Formula  Symmetry  Theory  Unscreened plasma energy of free electrons [eV]
YMg4Al6  P-6m2  ML-r2SCAN meta-GGA  4.63
Ba2PdSn  C2/m, no. 12  ML-r2SCAN meta-GGA  1.70
Nd  Im-3m, no. 229  ML-r2SCAN meta-GGA  5.26
CaPdAl11  C2/m  ML-r2SCAN meta-GGA  6.28
HfPt9Cu2  P4/mmm, no. 123  ML-r2SCAN meta-GGA  4.71
Ba2Pt3Ga5  Ibam, no. 72  ML-r2SCAN meta-GGA  2.98
Be3CoRh6Au3F18  Fmmm, no. 69  ML-r2SCAN meta-GGA  1.60
Sc6InO4  Cmcm, no. 63  ML-r2SCAN meta-GGA  2.33
Fe2Co  I4/mmm, no. 139  ML-r2SCAN meta-GGA  6.70
SrPdGaSn  R3m, no. 160  ML-r2SCAN meta-GGA  4.74
La6CS5  C2/m, no. 12  ML-r2SCAN+rVV10  4.16
IrInCu  F-43m  ML-r2SCAN meta-GGA  6.08
Sr5Al5Ge  P-6m2  ML-r2SCAN meta-GGA  2.45
BaInSiF  P4/nmm  ML-r2SCAN meta-GGA  2.25
Gd2B3C2  Cmmm  ML-r2SCAN meta-GGA  3.97
TiRhB  P-62m, no. 189  ML-r2SCAN meta-GGA  3.83